Surrogate-model predictions

| Crystal | Space group | Case | Theory | Remark | Result |
|---|---|---|---|---|---|
| Hf0.5Zr0.5O2 in hafnia's polar orthorhombic form, with Hf and Zr in alternate (001) planes | - | Ca on Hf's site next to Si on Zr's site | ML-predicted HSE06 | - | binding energy evaluated at the host's own trapped hole's level 0.57 eV |
| GaP | F-43m | Ge atom at an interstitial site in charge state 0, zinc-blende | ML-r2SCAN | - | migration enthalpy 0.69 eV |
| monoclinic HfO2 | - | first-neighbour pair formed by C occupying one Hf site and the Cu_i defect | ML-predicted HSE06 | shallow levels aren't counted | +3/+2 thermodynamic level below the CBM 5.07 eV |
| ZrO2 | P42/nmc | Re_Zr + V_Zr complex, q = -1, tetragonal | ML-r2SCAN | - | activation energy for migration 3.54 eV |